# Surrogate-model predictions (not first-principles results)

| Formula | Space group | Functional | Predicted band gap [eV] |
|---|---|---|---|
| Ra2HfVS6 | Cmc21 | ML-DFT-HSE06 | 1.52 |
| triclinic Nb₃SFBr₆ | P1 | ML-DFT-HSE06 | 1.49 |
| orthorhombic CIF₃ | Cmce | ML-DD-RSH-CAM with spin-orbit coupling | 6.90 |
| CaY2RhO6 | P21/c | ML-DFT-HSE06 | 1.72 |
| hexagonal CsRbSc₂O₄ | P-6m2 | ML-DFT-HSE06 | 4.48 |
| orthorhombic Ca₂AlGaO₅ | Ima2 | ML-DFT-HSE06 | 4.56 |
| C15H20Cl2SiZr | P-1 | ML-DFT-HSE06 | 3.65 |
| trigonal Cs₂ReO₃F₃ | P3m1 | ML-GW (G0W0 from r2SCAN) | 7.02 |
| MgZnBeS3 | P21 | ML-DFT-HSE06 | 4.57 |
| MnNbCoSn2Te8 | Cm | ML-DFT-HSE06 | 0.00 |
| monoclinic SrMg₂Ga₂N₄ | Cm | ML-DFT-HSE06 | 2.98 |
| tetragonal Ca₁₁Al₃VGe₆P₁₉ | P4mm | ML-DFT-HSE06 | 0.76 |